Crystal & Method & Barrier height for holes going from the film to the substrate [eV] \\
\hline
Ba2ZnN2 (001) [I4/mmm] deposited on boron (11-20) [R-3m] & ML-r²SCAN+rVV10 with HSE06 band edges & -0.8 \\
magnesium chloride (0001) [P-3m1] deposited on Ba3As2O8 (01-15) [R-3m] & ML-r²SCAN+rVV10 with HSE06 band edges & -1.4 \\
P4/nmm BiOI(001) on R-3m Bi2GeTe4(0001), fit 2 & ML-r²SCAN+rVV10 with HSE06 band edges & -1.9 \\
Fm-3m GeTe(100) on Pm-3m BaSnO3(100) & ML-r²SCAN+rVV10 with HSE06 band edges & 3.1 \\
P-3m1 BaMg2Bi2(0001) on Fm-3m LiF(100) & ML-r²SCAN+rVV10 with HSE06 band edges & 7.0 \\
thallium antimony telluride (10-14) [R-3m] deposited on Sr2In2O5 (100) [Ima2] & ML-r²SCAN+rVV10 with HSE06 band edges & 1.3 \\
molybdenum diselenide (0001) [P63/mmc] deposited on cadmium sulfide (110) [F-43m] & ML-r²SCAN+rVV10 with HSE06 band edges & 1.1 \\
zirconia (101) [P42/nmc] deposited on silver indium telluride (110) [I-42d] & ML-r²SCAN+rVV10 with HSE06 band edges & -3.3 \\
Fm-3m Ba2MgWO6(100) on P-6m2 InTe(0001) & ML-r²SCAN+rVV10 with HSE06 band edges & -1.5 \\
Fm-3m CaS(100) on F-43m BN(110) & ML-r²SCAN+rVV10 with HSE06 band edges & 2.2 \\
potassium iodide (100) [Fm-3m] deposited on bismuth selenide (0001) [R-3m] & ML-r²SCAN+rVV10 with HSE06 band edges & -0.3 \\
barium selenide (100) [Fm-3m] deposited on scandium tantalate (010) [P2/c] & ML-r²SCAN+rVV10 with HSE06 band edges & 2.7 \\
sodium telluride (110) [Fm-3m] deposited on tungsten disulfide (0001) [P63/mmc] & ML-r²SCAN+rVV10 with HSE06 band edges & 0.2 \\
LiAlGe (110) [F-43m] deposited on magnesium molybdate (110) [C2/m] & ML-r²SCAN+rVV10 with HSE06 band edges & 4.6 \\
sodium iodide (110) [Fm-3m] deposited on lead selenide (100) [Fm-3m] & ML-r²SCAN+rVV10 with HSE06 band edges & -1.7 \\
Cs2Se3 (010) [Cmc21] deposited on gallium antimonide (100) [F-43m] & ML-r²SCAN+rVV10 with HSE06 band edges & -1.4 \\